monoclinic Hf3Zr2Co5Pt5Rh5 (Cm, #8) was studied in ML-r²SCAN, where its 650 nm reflectance equals 55.7 %.
Sr2AlWO6 (I4/mmm) was studied in ML-r2SCAN+U and HSE06, where its ωLO,max equals 819 cm^-1.
Within ML-r²SCAN, triclinic Li4Mg3Cr3H3O11 (P-1, #2) (absolute temperature 300 K) is found to have a lattice contribution to the thermal conductivity with 100 nm grains of 6.6 W m⁻¹ K⁻¹.
Within ML-r2SCAN+rVV10, tetragonal Ag2MnGaTe4 (P4/mmm, #123) is found to have an average sound velocity of 1.63 km/s.
Within ML-r²SCAN, monoclinic InCuAg2Sn (C2/m, #12) is found to have an ε″ (interband, 5 eV) of 3.92.
Within ML-r²SCAN, CuAuIn2O4 (P-6m2) is found to have a width of the widest forbidden frequency range between phonon bands of 51 cm^-1.
ZrTi2Si6 (P4/m) was studied in ML-r²SCAN, where its θ_Debye equals 667 K.
hexagonal Ba3GaN3 (P6_3/m, #176) was studied in ML-r²SCAN, where its optical refractive index equals 2.61.